# A fitted model's guesses for known or invented materials

With ML-r²SCAN+rVV10 and r²SCAN, we obtain for AgGaI4 (C2/c, no. 15) a Froehlich coupling parameter of the electron polaron of 1.9. Calculations on CaP2SrZn (Cmc21, no. 36) with ML-r²SCAN+rVV10 and r²SCAN yield a Froehlich coupling parameter of the electron polaron of 0.7. With ML-r2SCAN, we obtain for Na2PtSe2 (Cmc21, no. 36) a Froehlich coupling parameter of the electron polaron of 1.6. With ML-r²SCAN+rVV10 and r²SCAN, we obtain for Sr3PN (Pnma) a Froehlich coupling parameter of the electron polaron of 1.4. With ML-r²SCAN+rVV10 and r²SCAN, we obtain for Cs3H9In2 (P63/mmc, no. 194) a Froehlich coupling parameter of the electron polaron of 2.8. With ML-r2SCAN, we obtain for BaPdS4Sn (I4/mcm, no. 140) a Froehlich coupling parameter of the electron polaron of 1.5. With ML-r2SCAN, we obtain for FeGaN2Ni2O2 (P-1, no. 2) a Froehlich coupling parameter of the electron polaron of 1.3. Calculations on Ge2O3(TeO4) (Pmn21) with ML-r²SCAN+rVV10 and r²SCAN yield a Froehlich coupling parameter of the electron polaron of 1.9. With ML-r2SCAN, we obtain for C7N40Na8O16Si (I-4m2, no. 119) a Froehlich coupling parameter of the electron polaron of 9. With ML-r²SCAN+rVV10 and r²SCAN, we obtain for AgBi2Te4Tl (R-3m, no. 166) a Froehlich coupling parameter of the electron polaron of 0.35. With ML-r2SCAN, we obtain for O4Rb2Zn3 (Ibam, no. 72) a Froehlich coupling parameter of the electron polaron of 1.8. With ML-r²SCAN+rVV10 and r²SCAN, we obtain for Ca3CuHg4Se6S5 (P212121) a Froehlich coupling parameter of the electron polaron of 1.8.